Learned estimates of DFT results for materials that may not exist:

At the ML-r2SCAN+D4 level, a (10-1)-oriented MoTe2I2 surface (space group C2/m) shows an ionisation energy of 5.31 eV.
At the ML-DFT-r2SCAN level, a (100)-oriented WO2 surface (space group Fdd2) shows an ionisation energy of 4.61 eV.
According to ML-HSE06 + SOC, AlP/Hg0.0625Zn0.8125Cd0.125Te, coherently strained to (001)-oriented GaSb (remark: this method failed a lab check) has a conduction band offset of Hg0.0625Zn0.8125Cd0.125Te with respect to AlP of 0.82 eV.
At the ML-r2SCAN+rVV10 with HSE06 band edges level, the Ag (111)/Sb2Te3 monolayer contact (remark: this method failed a lab check) shows an electron Schottky barrier of -0.32 eV.